Approximate values from a learned model for possibly hypothetical materials (not calculations):

According to ML-DFT-r2SCAN, AcEr3Mg3H17 (R3) (remark: 4f levels left out) has a predicted band gap of 0.00 eV.
According to ML-DFT-r2SCAN, orthorhombic Al9Ni4Ca11 (Cmmm) has a predicted band gap of 0.00 eV.
At the ML-r2SCAN+rVV10 level, monoclinic Cs2H7PtC13 (P2/m) shows a predicted band gap of 0.00 eV.
According to ML-DFT-r2SCAN, triclinic Zn4VCaB3 (P-1) has a predicted band gap of 0.00 eV.
According to ML-r2SCAN+U, triclinic cesium ditungstate (P-1) has a predicted band gap of 4.54 eV.
According to ML-r2SCAN+rVV10, Mn3K3P2 (R-3m) has a predicted band gap of 0.15 eV.
According to ML-r2SCAN+U, rhombohedral PdMnBa2O6 (R-3m) has a predicted band gap of 0.86 eV.
At the ML-DFT-r2SCAN level, rhombohedral Zn3Cu3InCo (R3m) shows a predicted band gap of 0.00 eV.